ML estimates.

Task: estimate the ML-r²SCAN result for Ba2Mg2ZnGa2Si (space group No. 99).
Answer: imaginary part of the interband dielectric function at 0.75 eV 25.8

Task: estimate the ML-r²SCAN result for Ta2Al5Ag9Mo (space group Amm2).
Answer: imaginary part of the interband dielectric function at 0.75 eV 52

Task: estimate the ML-r²SCAN result for the Y-Ti-Zn compound Y3Ti2Zn3 (space group No. 71).
Answer: imaginary part of the interband dielectric function at 0.75 eV 34.0

Q: What does ML-r²SCAN give for Nb3Ru4P4 (niobium ruthenium phosphide) (space group No. 71)?
A: The imaginary part of the interband dielectric function at 0.75 eV is 37.4.

Q: What does ML-r²SCAN give for Li6Y4Al3ZnSi6 (space group No. 12)?
A: The imaginary part of the interband dielectric function at 0.75 eV is 22.6.

Q: What does ML-r²SCAN give for the Mg-Ni-Cr compound Mg8NiCr2 (space group No. 12)?
A: The imaginary part of the interband dielectric function at 0.75 eV is 57.

Task: estimate the ML-r²SCAN result for Mg2PtPd (space group P4/mmm).
Answer: imaginary part of the interband dielectric function at 0.75 eV 30.3

Task: estimate the ML-r²SCAN result for the Mn-Ru-Al compound MnRuAl2 (space group No. 51).
Answer: imaginary part of the interband dielectric function at 0.75 eV 32.5

Task: estimate the ML-r²SCAN result for Ru4PdAl5 (space group P4/mmm).
Answer: imaginary part of the interband dielectric function at 0.75 eV 26.6

Task: estimate the ML-r²SCAN result for Fe7Ir2 (space group P-3m1).
Answer: imaginary part of the interband dielectric function at 0.75 eV 53

Task: estimate the ML-r²SCAN result for the Ca-Sn-Zn compound Ca3SnZn3 (space group No. 63).
Answer: imaginary part of the interband dielectric function at 0.75 eV 36.2

Task: estimate the ML-r²SCAN result for the La-Cu-Ga compound La2Cu3Ga (space group No. 69).
Answer: imaginary part of the interband dielectric function at 0.75 eV 64

Q: What does ML-r²SCAN give for the Y-Ag-In compound YAgIn2 (space group No. 139)?
A: The imaginary part of the interband dielectric function at 0.75 eV is 51.0.

Task: estimate the ML-r²SCAN result for NHf2Ir2 (space group No. 127).
Answer: imaginary part of the interband dielectric function at 0.75 eV 31.1

Task: estimate the ML-r²SCAN result for the Gd-Ti compound GdTi (space group No. 221).
Answer: imaginary part of the interband dielectric function at 0.75 eV 34.1

Task: estimate the ML-r²SCAN result for the Mn-Fe-Al compound Mn3Fe4Al (space group No. 47).
Answer: imaginary part of the interband dielectric function at 0.75 eV 57